Machine-learning estimates, not calculations

According to surrogate r2SCAN+rVV10, the interface between Ti (0001) and BaO (110) (remark: this method failed a lab check: a work of adhesion's change between two substrates) has a work of separation of 2.11 J/m².

At the surrogate r2SCAN+rVV10 level, rhombohedral PdCoO2 (01-12) on top of rhombohedral Tl2O (0001) (remark: this method failed a lab check: work of separation) shows a work of separation of 0.77 J/m².

At the surrogate r2SCAN+rVV10 level, I4/mcm CoSn2(101) on Fm-3m NaBr(100) (remark: this method failed a lab check: work of separation) shows a work of separation of 0.25 J/m².

At the surrogate r2SCAN+rVV10 level, trigonal IrGe4 (10-11) on top of tetragonal Cu2HgSiTe4 (001) (remark: this method failed a lab check: work of separation) shows a work of separation of 0.82 J/m².

According to surrogate r2SCAN+rVV10, tetragonal Na2HgO2 (001) on top of trigonal La2O3 (0001) has a work of separation of 0.62 J/m².

According to surrogate r2SCAN+rVV10, I4/mmm NbPd3(001) on P4/nmm CaHBr(001) (remark: this method failed a lab check: work of separation) has a work of separation of 0.79 J/m².

According to surrogate r2SCAN+rVV10, P42/mnm SnO2(101) on P63/mmc CuAlO2(11-20) has a work of separation of 1.89 J/m².

According to surrogate r2SCAN+rVV10, rutile IrO2 (110) on top of orthorhombic PtGe2 (110) has a work of separation of 1.84 J/m².